Surrogate-model predictions for known or invented materials.

ML-r2SCAN+rVV10 run on Am2O2I (C2/m), (110) surface finished: surface formation energy = 0.7 J/m²
ML-DFT (r2SCAN) run on Cr (Im-3m), dilute Ru solute finished: solution energy referenced to the solute's elemental chemical potential = 0.4 eV